Estimates from a network trained on simulations

With ML-r²SCANh, we obtain for InBN2 (space group I-42d, #122) an ε_inf of 5.85.
Calculations on NaPuWO4(SO4) (space group I-4, #82) with ML-HSE06 yield an ε_inf of 3.21.
With ML-r2SCAN, we obtain for Ca2Bi2Sc2PtTiO12 (space group Pc) an ε_inf of 5.59.
Calculations on Bi2TeSe10S (space group Fmm2, #42) with ML-r²SCAN and r²SCAN+rVV10 yield an ε_inf of 11.1.
Calculations on BiAuF6 (space group P4_12_12, #92) with ML-HSE06 yield an ε_inf of 2.90.
With ML-HSE06, we obtain for SrZnGe2O6 (space group C2/c) an ε_inf of 3.24.
With ML-HSE06, we obtain for KInBr3 (space group P-3) an ε_inf of 3.33.
With ML-r2SCAN, we obtain for KAlO2 (space group R-3c, #167) a r2SCAN high-frequency relative permittivity of 2.55.
With ML-HSE06, on the structure from r²SCAN+U, we obtain for NiSiO3 (space group Pnma, #62) an ε_inf of 3.59.
With ML-HSE06, we obtain for C6H14N2O9 (space group C2/c) an ε_inf of 2.34.
Calculations on IrCl6F2 (space group P21/c) with ML-r2SCAN yield a r2SCAN high-frequency relative permittivity of 5.21.
Calculations on KAgO (space group I4/mmm, #139) with ML-r2SCAN yield a r2SCAN high-frequency relative permittivity of 3.56.
Calculations on Li9Ag2O9 (space group P2_1, #4) with ML-HSE06 yield an ε_inf of 4.48.
Calculations on Mg4BiAsO (space group I4mm, #107) with ML-r2SCAN yield an ε_inf of 9.2.
With ML-r2SCAN, we obtain for NaLaW2O8 (space group C2/m, #12) a r2SCAN high-frequency relative permittivity of 3.90.
Calculations on Sr2MgS3 (space group P-1, #2) with ML-r²SCAN and r²SCAN+rVV10 yield an ε_inf of 4.28.
With ML-r²SCAN+U and r²SCAN+U+rVV10, we obtain for MgAs2O6 (space group P-3m1, #164) an ε_inf of 3.52.
Calculations on BaNb2O3(PO4)2 (space group R-3m, #166) with ML-r2SCAN yield a r2SCAN high-frequency relative permittivity of 3.74.
With ML-HSE06, we obtain for Sr2PtReO6 (space group C2/m, #12) an ε_inf of 6.47.
Calculations on NaSbN2 (space group I-42d, #122) with ML-r2SCAN yield an ε_inf of 5.03.
With ML-HSE06, we obtain for MgSi2O5 (space group Cmme, #67) an ε_inf of 2.22.
Calculations on Ba2Fe2O5 (space group Pbcm, #57) with ML-r²SCAN+U and HSE06 yield an ε_inf of 4.29.
With ML-HSE06, we obtain for LiGdSe2 (space group R-3m, #166) an ε_inf of 6.05.
Calculations on MnInCl3 (space group Pnma, #62) with ML-r2SCAN yield a r2SCAN high-frequency relative permittivity of 4.28.